To the reader: each result here is what a machine-learned model estimates the named functional would give, not a calculation or measurement. Some random noise has been added.

The entry for S_i–Cd_Al in theta-Al2O3 records the ML-estimated hybrid DFT (HSE06) complex binding energy (neutral defects, > 0 is attractive) as 2.3 eV.
In this work, the pair binding energy (isolated defects minus complex) for neutral pair from neutral constituents for B_{i}-Cd_{Sn} in tetragonal OSn at the ML-estimated hybrid DFT (HSE06) level is 1.1 eV.
The entry for a cobalt–sulfur defect pair (Co_i–S_i) in cubic carbon (C) (Fd-3m) records the ML-estimated hybrid DFT (HSE06) E_bind (neutral pair from neutral constituents, positive means attraction) as about 6.1 eV.
The short answer is that the ML-estimated hybrid DFT (HSE06) complex binding energy for neutral pair from neutral constituents (isolated defects minus complex) for the complex formed by a substitutional Au impurity at the Ge site and a substitutional vanadium impurity at the Si site in zinc blende SiGe (ordered alloy) is 1.08 eV.
The dopant segregation energy (positive if the dopant prefers the semiconductor interior to every interface site) for the Cu interstitial at the Ti2Cu3 (relaxed from COD 1525232)/Si(110) interface (remark: an idealized interface), according to ML-estimated DFT (r2SCAN), is -1.84 eV.
The capture energy (drop in energy on adding one neutral interstitial to the neutral cluster) for the defect in diamond cubic Si made by adding the C_i defect to a vacant site bordered by four B in substitutional positions, according to ML-estimated hybrid DFT (HSE06), is 2.7 eV.
What does ML-estimated hybrid DFT (HSE06) give for the E_bind (neutral defects, positive means attraction) of the Ru_Ge-Mn_i complex in zinc-blende SiGe (ordered alloy)? about 1.9 eV.
Our ML-estimated DFT (r2SCAN) estimate of the relaxed work of adhesion for Ir(111) on ReB2(10-10) (rhenium diboride type) with O at 11.6 atoms per nm² between them (remark: not checked against measurements) is about 0.5 J/m^2.
This section concerns the amorphous TiO2/Si(001) interface with one Co atom in an interstitial position (remark: an idealized interface; a learned potential made the glass), whose solute segregation energy (energy with the dopant at its preferred interface site less that with it in the semiconductor) in ML-estimated DFT (r2SCAN) is about -1.1 eV.
System: the Li_i defect added to a single C4V defect in diamond cubic Si (Fd-3m); functional: ML-estimated hybrid DFT (HSE06); interstitial detachment energy (cost of moving the added interstitial far from the cluster, all species neutral): 2.8 eV.
In ML-estimated r2SCAN+rVV10, the relaxed separation work associated with the Pd(111)/ZnWO4(010) (wolframite type) stack with a sheet density of 1.1e15 O atoms per cm² between the layers (remark: this method failed a lab check: a work of adhesion's change between two substrates) is about 0.3 J/m^2.
According to ML-estimated DFT (r2SCAN), the work of separation for a layer of Au(111) on a substrate of ReO3(110) (rhenium trioxide type) with Zr impurities at 3.8e14 cm⁻² sandwiched between them (remark: not checked against measurements) equals about 1.2 J/m^2.
As for the Tl(0001)/MgB2(10-11) (aluminium diboride type) interface after the addition of 8.7e14 atoms/cm² of Mg (remark: not checked against measurements), the interfacial work of separation (both surfaces relaxed, impurity retained by the one that binds it more strongly) with ML-estimated DFT (r2SCAN) comes out at 0.9 J/m^2.
The short answer is that the ML-estimated hybrid DFT (HSE06) total binding energy (fully separated minus clustered, neutral charge states throughout) for the MgIn2V complex in diamond cubic Si (Fd3̄m) is about 5.4 eV.
Evaluating the interstitial binding energy (relative to the existing neutral cluster and a distant neutral interstitial, positive if bound) for an interstitial Ag atom added to the vacancy-dopant cluster In2V in diamond cubic Si (Fd-3m) with ML-estimated hybrid DFT (HSE06) gives 2.9 eV.
